In place of calculations or measurements, all entries below give a machine-learned model's estimate of what the named method would yield. Some random noise has been added.

ML-estimated HSE06 | wurtzite AlN containing the Sn-on-Al substitution and one B atom in place of a host Al atom as nearest neighbours | binding energy (neutral pair relative to its separate neutral parts, positive if bound) | 1.3 eV
Density functional theory with ML-estimated HSE06 puts the binding energy (cost of moving the two defects far apart, all species neutral) for the nearest-neighbour configuration of the N_i defect and a single F interstitial in ZnTe at 1.4 eV.
System: P substituting for Mo with the Bi_S substitutional defect as its nearest neighbour in monolayer MoS2; functional: ML-estimated HSE06; pair binding strength (energy by which the neutral pair lies below its separate neutral constituents): about 1.5 eV.
If ML-estimated HSE06 is used for the Y_Al substitutional defect directly beside Sb substituting for O in LaAlO3 (R-3c), the resulting pairing energy (isolated neutral defects minus neutral pair, positive if bound) is about -0.8 eV.
According to ML-estimated HSE06, the pair binding energy (neutral charge states, negative if unbound) for a complex of Bi on the F sublattice and one Pd atom in an interstitial position at nearest-neighbour separation in CaF2 (Fm-3m) equals about 5.58 eV.
The predicted neutral complex binding energy for a defect pair in wurtzite BeO with a single Re atom replacing Be next to an extra W atom between lattice sites, using ML-estimated HSE06, is 1.97 eV.
The entry for the first-neighbour pair formed by a vacant O site and substitutional Pt on the La site in LaAlO3 records the ML-estimated HSE06 neutral-pair binding energy (positive when the pair is more stable than its separate neutral parts) as 2.0 eV.
The ML-estimated HSE06 number for the association energy (energy released on pairing, with all species neutral) of O on the N sublattice and an interstitial Ru atom side by side in bulk hexagonal BN is about 1.8 eV.
Within ML-estimated HSE06, the binding energy (cost of moving the two defects far apart, all species neutral) for P at a site normally held by Se directly beside Mn substituting for W in monolayer WSe2 comes to 1.19 eV.
This section concerns the first-neighbour pair formed by a vacant S site and the Mn-on-Mo substitution in monolayer MoS2, whose defect binding energy (pair and separate parts all uncharged, positive means bound) in ML-estimated HSE06 is about 2.20 eV.
For Al substituting for La paired with Bi on the O sublattice at nearest-neighbour distance in hexagonal La2O3, the ML-estimated HSE06 neutral binding energy (referenced to the two isolated neutral defects, positive if pairing is favoured) is about 1.4 eV.
For the binding energy (energy released when two neutral defects form a neutral pair) of the O monovacancy and the Ni_N substitutional defect on neighbouring sites in orthorhombic Si2N2O, ML-estimated HSE06 yields about 2.3 eV.
With exchange and correlation described by ML-estimated HSE06, the neutral-state binding energy for a pair of adjacent defects in Al2O3 (C2/m) comprising one Nb atom in an interstitial position and Br occupying one O site is -1.07 eV.
ML-estimated HSE06 binding energy (neutral pair relative to its separate neutral parts, positive if bound) for the 1NN complex of one Hf atom in place of a host W atom with Bi occupying one Se site in WSe2 (P63/mmc): 0.3 eV.
Entry for Cu on the B sublattice next to O on the N sublattice in BN (P63/mmc): ML-estimated HSE06 neutral complex binding energy = about 6.0 eV.
For the association energy (energy released on pairing, with all species neutral) of La substituting for Ca as a nearest neighbour of the Ni_i defect in CaF2 (Fm-3m), ML-estimated HSE06 yields 0.59 eV.
Our ML-estimated HSE06 estimate of the neutral-pair binding energy for a pair of adjacent defects in Y2O3 comprising the Ti-on-Y substitution and the Y monovacancy is about 4.23 eV.
ML-estimated HSE06 binding energy (drop in energy from two distant neutral defects to one neutral pair) for the Ga_La substitutional defect with the Nb_La substitutional defect as its nearest neighbour in rhombohedral LaAlO3: 1.71 eV.
